Surrogate-model predictions

Task: estimate the surrogate r²SCAN+rVV10 result for CaMg2Bi2(10-11) [P-3m1] deposited on Y2Si2O7(110) [C2/m].
Answer: W_sep 0.86 J m⁻²

Task: estimate the surrogate r²SCAN+rVV10 result for WP2(010) [Cmc2_1] deposited on Nb(100) [Im-3m].
Answer: W_sep 4.78 J m⁻²

Task: estimate the surrogate r²SCAN+rVV10 result for YSi2(001) [I4_1/amd] deposited on Tb(10-10) [P6_3/mmc].
Answer: W_sep 2.75 J m⁻²

Task: estimate the surrogate r²SCAN+rVV10 result for R-3m SnSb2Te4(0001) on R-3m KLaS2(0001).
Answer: W_sep 0.29 J m⁻²

Task: estimate the surrogate r²SCAN+rVV10 result for Fd-3m Bi2Ir2O7(100) on Fm-3m KF(100) (remark: this method failed a lab check: work of separation).
Answer: W_sep 0.3 J m⁻²

Task: estimate the surrogate r²SCAN+rVV10 result for the MoB(112)–Rh(001) interface (remark: this method has passed no lab check, and failed one on pairs that react).
Answer: W_sep 4.94 J m⁻²

Q: What does surrogate r²SCAN+rVV10 give for Hf3Al3C5(0001) [P6_3/mmc] deposited on BaCu2O2(001) [I4_1/amd] (remark: this method failed a lab check: work of separation)?
A: The W_sep is 2.34 J m⁻².

Task: estimate the surrogate r²SCAN+rVV10 result for RuO2(100) [P4_2/mnm] deposited on Co2MnSn(100) [Fm-3m].
Answer: W_sep 3.51 J m⁻²

Task: estimate the surrogate r²SCAN+rVV10 result for Pt2Ge3(100) [Pnma] deposited on PbSe(110) [Fm-3m] (remark: this method failed a lab check: work of separation).
Answer: W_sep 1.24 J m⁻²

Task: estimate the surrogate r²SCAN+rVV10 result for SrAg5(0001) [P6/mmm] deposited on Be(0001) [P6_3/mmc].
Answer: W_sep 2.33 J m⁻²

Q: What does surrogate r²SCAN+rVV10 give for P4/mmm CoPt(100) on F-43m Li2AgSb(110) (remark: this method failed a lab check: work of separation)?
A: The W_sep is 2.56 J m⁻².

Task: estimate the surrogate r²SCAN+rVV10 result for TiRe(100) [Pm-3m] deposited on Cu3Ge(100) [Pmmn].
Answer: W_sep 3.76 J m⁻²

Q: What does surrogate r²SCAN+rVV10 give for LaSn3(111) [Pm-3m] deposited on Ru(10-10) [P6_3/mmc]?
A: The W_sep is 3.28 J m⁻².

Task: estimate the surrogate r²SCAN+rVV10 result for BaTiO3(100) [P4mm] deposited on GaF3(10-14) [R-3c].
Answer: W_sep 1.16 J m⁻²

Task: estimate the surrogate r²SCAN+rVV10 result for TaGe2(0001) [P6_222] deposited on PdCu3(111) [Pm-3m].
Answer: W_sep 3.3 J m⁻²

Task: estimate the surrogate r²SCAN+rVV10 result for P4/nmm ZrSiSe(001) on I4/mmm TiAl3(001).
Answer: W_sep 1.36 J m⁻²

Task: estimate the surrogate r²SCAN+rVV10 result for CdGeAs2(110) [I-42d] deposited on Li2AgSb(110) [F-43m].
Answer: W_sep 0.91 J m⁻²

Task: estimate the surrogate r²SCAN+rVV10 result for P4/nmm CuMnAs(001) on Im-3m Mo(110).
Answer: W_sep 4.28 J m⁻²

Q: What does surrogate r²SCAN+rVV10 give for TaC(100) [Fm-3m] deposited on RuAl2(111) [Fddd] (remark: this method failed a lab check: work of separation)?
A: The W_sep is 1.95 J m⁻².

Q: What does surrogate r²SCAN+rVV10 give for Na(110) [Im-3m] deposited on GeS(100) [Pnma] (remark: this method failed a lab check: work of separation)?
A: The W_sep is 0.61 J m⁻².

Task: estimate the surrogate r²SCAN+rVV10 result for MoP(0001) [P-6m2] deposited on Ba2PCl(0001) [R-3m] (remark: this method failed a lab check: work of separation).
Answer: W_sep 0.83 J m⁻²

Q: What does surrogate r²SCAN+rVV10 give for the NaTaO3(010)–Sn(100) interface (remark: this method failed a lab check: a work of adhesion's change between two substrates)?
A: The W_sep is 0.48 J m⁻².

Q: What does surrogate r²SCAN+rVV10 give for TmAu(100) [Pm-3m] deposited on SmRh(100) [Pm-3m]?
A: The W_sep is 4.16 J m⁻².

Task: estimate the surrogate r²SCAN+rVV10 result for Cr(100) [Im-3m] deposited on Sr2Si(001) [Pnma] (remark: this method failed a lab check: work of separation).
Answer: W_sep 1.44 J m⁻²

Task: estimate the surrogate r²SCAN+rVV10 result for BaSnO3(100) [Pm-3m] deposited on BaCl2(100) [Pnma].
Answer: W_sep 0.81 J m⁻²

Task: estimate the surrogate r²SCAN+rVV10 result for KBr(100) [Fm-3m] deposited on NaI(100) [Fm-3m].
Answer: W_sep 0.36 J m⁻²

Task: estimate the surrogate r²SCAN+rVV10 result for VIr3(110) [Pm-3m] deposited on LiO(11-20) [P6_3/mmc] (remark: this method failed a lab check: work of separation).
Answer: W_sep 4.65 J m⁻²

Q: What does surrogate r²SCAN+rVV10 give for GdScO3(100) [Pnma] deposited on LaRhO3(001) [Pnma]?
A: The W_sep is 3.04 J m⁻².

Q: What does surrogate r²SCAN+rVV10 give for Zn2SnO4(001) [Imma] [spinel (100)] deposited on InAs(110) [F-43m]?
A: The W_sep is 1.03 J m⁻².

Task: estimate the surrogate r²SCAN+rVV10 result for C2/m Hf2Te(001) on Pm-3m SrTiO3(110) (remark: this method failed a lab check: work of separation).
Answer: W_sep 1.04 J m⁻²

Task: estimate the surrogate r²SCAN+rVV10 result for Co2FeGa(111) [Fm-3m] deposited on ThO2(111) [Fm-3m] (remark: this method failed a lab check: work of separation).
Answer: W_sep 2.06 J m⁻²

Task: estimate the surrogate r²SCAN+rVV10 result for I4/mcm Ta2Ni(101) on Cmc21 K2Se3(110) (remark: this method failed a lab check: work of separation).
Answer: W_sep 2.78 J m⁻²